Estimates from a network trained on simulations for known or invented materials (not calculations)

Task: estimate the ML-r2SCAN+rVV10 result for hexagonal Pm(0001) on an orthorhombic Ca3VN3(010) substrate (remark: this method failed a lab check).
Answer: ideal work of separation 1.41 J m⁻²

Q: What does ML-r2SCAN+rVV10 give for bilayer ScAgP2Se6 (remark: this method failed a lab check)?
A: The W_sep is 0.253 J m⁻².

Task: estimate the ML-r2SCAN+rVV10 result for the wurtzite-stannite Ag2HgSnS4(230) surface.
Answer: specific surface energy 0.36 J m⁻²

Q: What does ML-r²SCAN give for a neutral V_Zn center in orthorhombic HfTiZnC in Cmcm, No. 63 (Zn-rich growth conditions)?
A: The defect formation energy is 1.97 eV.

Q: What does ML-r2SCAN+rVV10 with HSE06 band edges give for the PdTe2–1L PtSe2 interface (remark: this method failed a lab check)?
A: The n-type barrier height is 0.75 eV.

Q: What does ML-r2SCAN+D4 give for CaHf7S12 in Fmm2?
A: The shear elastic modulus is 43.6 GPa.

Q: What does ML-r2SCAN+rVV10 give for MgBeZn2S4 in C2/c?
A: The shear elastic modulus is 34.1 GPa.

Q: What does ML-r²SCAN give for PtGe2 on InGaP2(110)?
A: The γ_int is 0.65 J m⁻².